Surrogate-model predictions for materials that may not exist (not simulated directly):

Calculations on paired Ag-on-Nb and Nb-on-Ag antisites in tetragonal Nb$_3$Ag$_2$ (I4/mmm) (charge: 0) with ML-r²SCAN yield an energy required to interchange two atoms on nearby lattice sites of 1.21 eV. With ML-r²SCAN, we obtain for rhombohedral Sr$_7$Sn(BO$_3$)$_6$ (R-3) a bulk elastic modulus of 76 GPa. Calculations on a neutral Rb vacancy in Rb2Co2PtTe6 (P-31m) (Rb-rich) with ML-r²SCAN yield a formation energy E$_f$ of 2.14 eV. Calculations on tetragonal Cd$_2$VO$_4$ (110) (P4$_1$22) with ML-r2SCAN+U yield an ionization potential (IP) of 4.55 eV. With ML-r²SCAN, we obtain for monoclinic CoRuNb$_2$O$_8$ (P2) an average LTC at 300 K excluding isotope scattering, from r2SCAN Boltzmann transport calculations of 6.8 W m-1 K-1. With ML-r2SCAN+rVV10 with HSE06 band edges, we obtain for a F$_{O}$ center in monoclinic C$_{12}$H$_{15}$Cl$_2$NO$_2$S (Cc) (in the growth environment that most promotes this defect) (remark: further charges may be stable) a formation energy with the Fermi level at midgap of 1.32 eV. Calculations on CaLa2NZn (P4/mmm) with ML-r2SCAN+rVV10 yield a free-carrier plasma frequency of 3.26 eV. With ML-r2SCAN+rVV10, we obtain for monoclinic CsTi$_{24}$O$_6$N$_{21}$ (Cm) an estimated band-gap energy of 0.00 eV. Calculations on orthorhombic Al$_3$Cr$_5$Ga$_3$Co$_5$ (Amm2) with ML-r²SCAN yield an estimated band-gap energy of 0.00 eV. Calculations on the (100) surface of Al2TeS2 (I41md) (from the bulk band edges) with ML-r2SCAN+rVV10 yield an ionization potential (IP) of 5.78 eV. With ML-r2SCAN+rVV10, we obtain for paired Bi-on-Zr and Zr-on-Bi antisites in orthorhombic Mg$_{14}$ZrBi (Amm2) (charge: 0) an energy required to interchange two atoms on nearby lattice sites of 0.22 eV. With ML-HSE, we obtain for C4H16Bi2N2 (P-1) an estimated band-gap energy of 3.29 eV. Calculations on cubic SrN$_2$O$_6$ (110) grown on cubic germanium (110), fit 3 with ML-r2SCAN+rVV10 with HSE06 band edges yield a VBO (SrN$_2$O$_6$ − Ge) of -5.05 eV. With ML-r²SCAN, we obtain for (Ta,Pr)O$_x$-inserted amorphous SiO$_2$/HfO$_2$ (inserted cations: 75% Ta, 25% Pr) (remark: a learned potential made the glass; this method failed a lab check; the HfO2 is largely crystalline) a Vth change of -0.241 V. With ML-HSE06 on a learned potential's paths, we obtain for O vacancy migration in rhombohedral Ac$_6$WO$_{12}$ (R-3) (ion charge: -2, path: the easiest) a migration barrier of 0.88 eV. With ML-r2SCAN+rVV10, we obtain for triclinic C$_{13}$H$_{32}$Br$_2$N$_2$O$_2$ (P-1) an enthalpy of formation of -0.29 eV/atom.